Estimates, from a fitted model

Columns: ML-estimated fundamental band gap [eV]; ML-estimated Debye temperature [K]; ML-estimated total thermal conductivity [W/(cm K)]; ML-estimated formation enthalpy [eV/atom]
Be₂MnLa₂SeS₅: 2.07, 300, 0.013, -1.7
Li₁.₇₅K₀.₂₅Al₂GeS₆: 3.63, 324, 0.020, -1.2
InCrS₃: 1.19, 288, 0.020, -0.8
SrTiP2Se6: 1.14, 189, 0.009, -0.9
BaY0.1La1.9ZnO5: 4.72, 375, 0.017, -3.2
Tl2SiTe2.97Se0.03: 0.84, 113, 0.0038, -0.28
Ho₂Se₃: 2.01, 228, 0.020, -2.1
Os₀.₈Ru₀.₂O₂ [P4₂/mnm]: 0.52, 466, 0.31, -1.1